These calculated values have been blurred a little, so none is exact.

Modelling diffusion of N-site O via N vacancies in N4Si3 (P6_3/m, β-phase, q=+2) (remark: At the highest saddle the closed shell isn't the lowest electronic state) with approximate DFT-r2SCAN, one finds that the migration barrier height along [0 0 1] is 5.51 eV.
Q: What is the approximate DFT-HSE06 transition level ε(+/-) measured down from the CBM for F at the O position next to Ba at the Hf position in baddeleyite-type HfO2 (remark: the host may rearrange around Ba_Hf–F_O(+1))? A: 4.7 eV.
Modelling a S vacancy next to Cl at the S position in zinc-blende SZn (remark: the host may rearrange around Cl_S–v_S(0)) with approximate DFT-HSE06, one finds that the complex binding energy (isolated defects minus complex) for neutral defects is about 1.32 eV.
Approximate DFT-HSE06 predicts the complex binding energy (isolated defects minus complex) for neutral defects for Li on Be's site next to Li on Be's site in wurtzite BeO (P63mc) to be about -0.11 eV.
Question: For Mg at the Cu position next to Cl at the O position in cuprite (Cu2O) (remark: Cl_O–Mg_Cu can rearrange into a lower defect), what is the complex binding energy (isolated defects minus complex) for Cl_{O}• + Mg_{Cu}• -> (Cl_{O}–Mg_{Cu})•• in approximate DFT-HSE06? Answer: -0.3 eV.
